Machine-learning estimates for known or invented materials (not first-principles results):

Fe<sub>2</sub>Al<sub>2</sub>MnTiF<sub>18</sub> (space group I4/mcm)
functional: ML-HSE
electronic part of the relative permittivity (ε<sub>el</sub>): 2.29

KGe<sub>2</sub>Br<sub>5</sub> (space group I4/mcm)
functional: ML-r2SCAN and r2SCAN+rVV10
electronic part of the relative permittivity (ε<sub>el</sub>): 4.68

SrCaSP<sub>2</sub>O<sub>8</sub> (space group P-1)
functional: ML-r2SCAN+U and HSE06
electronic part of the relative permittivity (ε<sub>el</sub>): 2.59

MgZnS<sub>2</sub> (space group P-4m2)
functional: ML-r²SCAN
electronic dielectric permittivity ε<sub>el</sub> (r2SCAN meta-GGA): 4.54

FeYO<sub>3</sub> (space group Pnma)
functional: ML-r2SCAN+U and HSE06
electronic part of the relative permittivity (ε<sub>el</sub>): 4.95

CaHf7O15 (space group P1)
functional: ML-HSE
electronic part of the relative permittivity (ε<sub>el</sub>): 4.12

Sc<sub>2</sub>Ni<sub>2</sub>O<sub>5</sub> (space group P-3m1)
functional: ML-r²SCAN
electronic dielectric permittivity ε<sub>el</sub> (r2SCAN meta-GGA): 4.86

InPO<sub>4</sub> (space group Pnma)
functional: ML-HSE
electronic part of the relative permittivity (ε<sub>el</sub>): 2.96

Cd<sub>3</sub>Si<sub>3</sub>Ag<sub>3</sub>Te<sub>8</sub>Rh<sub>3</sub>S<sub>4</sub> (space group P1)
functional: ML-r²SCAN
electronic part of the relative permittivity (ε<sub>el</sub>): 12.5

Nb<sub>4</sub>Ti<sub>5</sub>Sc<sub>2</sub>Li<sub>4</sub>O<sub>25</sub> (space group P1)
functional: ML-r²SCAN
electronic part of the relative permittivity (ε<sub>el</sub>): 4.97

Ni<sub>3</sub>Hf<sub>3</sub>Sb<sub>4</sub> (space group I-43d)
functional: ML-r²SCAN
electronic part of the relative permittivity (ε<sub>el</sub>): 28.7

In<sub>3</sub>AsS<sub>6</sub> (space group P1)
functional: ML-r²SCAN
electronic dielectric permittivity ε<sub>el</sub> (r2SCAN meta-GGA): 7.47

Bi<sub>2</sub>TiMgF<sub>12</sub> (space group P3)
functional: ML-r²SCAN
electronic dielectric permittivity ε<sub>el</sub> (r2SCAN meta-GGA): 2.74

Zn<sub>3</sub>Sc<sub>3</sub>Rb<sub>2</sub>CsS<sub>9</sub> (space group Fmmm)
functional: ML-HSE
electronic part of the relative permittivity (ε<sub>el</sub>): 4.67

Rb2MgGeO4 (space group Pca21)
functional: ML-r²SCAN
electronic dielectric permittivity ε<sub>el</sub> (r2SCAN meta-GGA): 2.73

SmBaSiO<sub>3</sub> (space group P2<sub>1</sub>/m)
functional: ML-r2SCAN and r2SCAN+rVV10
electronic part of the relative permittivity (ε<sub>el</sub>): 5.94

Sr2Ti3ZnCo4O15 (space group R-3)
functional: ML-r²SCAN
electronic dielectric permittivity ε<sub>el</sub> (r2SCAN meta-GGA): 5.89

BaSiGeN<sub>2</sub>O<sub>2</sub> (space group P2<sub>1</sub>)
functional: ML-r²SCAN
electronic dielectric permittivity ε<sub>el</sub> (r2SCAN meta-GGA): 3.65

Zn<sub>4</sub>OF<sub>6</sub> (space group P4<sub>2</sub>/nmc)
functional: ML-HSE
electronic part of the relative permittivity (ε<sub>el</sub>): 2.59

ZnGa2SiN4 (space group R-3)
functional: ML-HSE06, on the structure from r2SCAN
optical dielectric constant ε<sub>∞</sub> calculated with HSE06: 4.75

Sn<sub>2</sub>CoF<sub>11</sub> (space group Ibam)
functional: ML-HSE
electronic part of the relative permittivity (ε<sub>el</sub>): 2.40

Eu2GeO5 (space group Cm)
functional: ML-r2SCAN and r2SCAN+rVV10
electronic part of the relative permittivity (ε<sub>el</sub>): 4.08

Bi<sub>2</sub>RbCs (space group P2<sub>1</sub>/c)
functional: ML-r²SCAN
electronic dielectric permittivity ε<sub>el</sub> (r2SCAN meta-GGA): 8.7

In<sub>2</sub>GeSe<sub>4</sub> (space group I222)
functional: ML-r²SCAN
electronic dielectric permittivity ε<sub>el</sub> (r2SCAN meta-GGA): 7.84

Zn<sub>2</sub>BeGe<sub>3</sub>As<sub>2</sub>N<sub>4</sub> (space group P1)
functional: ML-HSEsol
electronic part of the relative permittivity (ε<sub>el</sub>): 7.25

C<sub>14</sub>H<sub>11</sub>N<sub>3</sub>S (space group C2)
functional: ML-HSE
electronic part of the relative permittivity (ε<sub>el</sub>): 3.15

Sr2NbWO6 (space group P21/c)
functional: ML-r2SCAN+U and HSE06
electronic part of the relative permittivity (ε<sub>el</sub>): 6.80

CoGaAlS4 (space group P4122)
functional: ML-HSE
electronic part of the relative permittivity (ε<sub>el</sub>): 6.67

BaRbPO<sub>4</sub> (space group Pnma)
functional: ML-r²SCAN
electronic part of the relative permittivity (ε<sub>el</sub>): 2.79

Ga<sub>4</sub>CaS<sub>7</sub> (space group Pm-3m)
functional: ML-r²SCAN
electronic dielectric permittivity ε<sub>el</sub> (r2SCAN meta-GGA): 5.15

Bi<sub>2</sub>Ca<sub>4</sub>O<sub>9</sub> (space group P-3c1)
functional: ML-r²SCAN
electronic dielectric permittivity ε<sub>el</sub> (r2SCAN meta-GGA): 4.05

Co<sub>2</sub>SrO<sub>4</sub> (space group P2<sub>1</sub>/m)
functional: ML-HSE
electronic part of the relative permittivity (ε<sub>el</sub>): 4.91